In place of calculations or measurements, all entries below give a machine-learned model's estimate of what the named method would yield. Some random noise has been added.

Here the dopant segregation energy for C substituting for Ge at the interface of FeGe on Ge(001) (remark: an idealized interface) is given by ML-r2SCAN as -1.41 eV.
If ML-HSE06 is used for the vacancy-centred Bi2Sb2V cluster in silicon (remark: all defects neutral), the resulting total cluster binding energy is 6.4 eV.
ML-r2SCAN+rVV10 | rock salt-type TiC(110) coated with Cu(001), with C at 0.42 monolayer coverage at the boundary (remark: this method has passed no lab check, and failed one on pairs that react) | work of separation (relaxed, with the impurity staying on whichever surface gives the lower energy) | 1.9 J/m²
Density functional theory with ML-HSE06 puts the binding energy (cost of moving the two defects far apart, all species neutral) for the Sb_Ge substitutional defect directly beside the O_i defect in rutile GeO2 at 1.6 eV.
Modelling Mg(0001) in contact with rock salt-type NbC(001) across an interface containing a sheet density of 4.5e14 F atoms per cm² (remark: this method has passed no lab check, and failed one on pairs that react) with ML-r2SCAN+rVV10, one finds that the film-substrate work of separation (including relaxation, with the impurity remaining on the surface where it is more stable) is 1.3 J/m2.
In ML-HSE06, the binding energy associated with C substituting for Ga and Br occupying one N site in adjacent positions in the wurtzite GaN lattice (remark: all defects neutral) is 2.5 eV.
Q: What is the ML-HSE06 binding energy (cost of moving the two defects far apart, all species neutral) for Co at an interstitial site adjacent to one Bi atom in place of a host Ga atom in InGaZnO4? A: about 0.4 eV.
For reference, the ML-r2SCAN interfacial work of separation for the TiAl(101)/Al-ended V2AlC(0001) (211 MAX structure) interface with H at a dose of 5.0e14 cm^-2 (remark: not checked against measurements) is 1.83 J/m2.
Checked the ML-r2SCAN+rVV10 interfacial work of separation (both surfaces relaxed, impurity retained by the one that binds it more strongly) for an overlayer of Ag(111) on Ti-ended Mn5Si3-type Ti5Si3(0001) with a sheet density of 1.0e15 Cl atoms per cm² at the buried interface (remark: this method has passed no lab check, and failed one on pairs that react) and got 0.50 J/m².
Within ML-r2SCAN, the interface segregation energy (lowest-energy interface site minus semiconductor bulk site) for interstitial Pd at an interface site in the ErSi/Ge(110) stack (remark: an idealized interface) comes to about -1.9 eV.
This section concerns Sn(100) in contact with GaN(10-10) (wurtzite structure) across an interface containing Zr at a dose of 7.0e14 cm^-2 (remark: this method failed its lab check), whose work of separation (relaxed separated slabs minus the joined interface, per unit area, with the impurity on its preferred side) in ML-r2SCAN+rVV10 is 2.3 J/m².
The predicted separation energy per unit area (after relaxation, impurity kept on the side that minimizes the energy) for an interface holding a sheet density of 3.1e14 S atoms per cm² between Ag(111) and Ti-ended 211 MAX-type Ti2AlC(0001) (remark: this method has passed no lab check, and failed one on pairs that react), using ML-r2SCAN+rVV10, is 2.1 J/m².
The separation energy per unit area (after relaxation, impurity kept on the side that minimizes the energy) obtained with ML-r2SCAN for an interface holding a sheet density of 5.7e14 O atoms per cm² between Au(001) and HfO2(-111) (baddeleyite structure) (remark: not checked against measurements) is 0.78 J/m².
For a system consisting of a film of Ru(0001) on B-type pentoxide-type Nb2O5(111) with 9.9 atoms of S per square nanometre at the interface (remark: this method failed a lab check: a work of adhesion's change between two substrates), the ML-r2SCAN+rVV10 relaxed work of separation is 0.3 J/m².
For a vacancy decorated with one Zn and three Sb on adjacent substitutional sites in silicon (remark: all defects neutral), ML-HSE06 gives the total binding energy as 6.7 eV.
Within ML-HSE06, the binding energy (drop in energy from two distant neutral defects to one neutral pair) for Sc at a site normally held by Ge directly beside Mg substituting for Ge in SiGe, ordered as zinc blende (the real alloy is random) comes to 1.14 eV.
Checked the ML-HSE06 neutral binding energy (referenced to the two isolated neutral defects, positive if pairing is favoured) for the nearest-neighbour configuration of substitutional Ni on the Zr site and the O interstitial in ZrSiO4 and got 0.9 eV.
